## InGeSe (space group R-3m, no. 166), neutral point defect v_In, μ_In at the In-rich limit
ML-r²SCAN results
formation energy: 2.59 eV

## BaSr4O5 (space group R-3m), neutral O vacancy, O-rich
ML-r²SCAN results
formation energy: 6.61 eV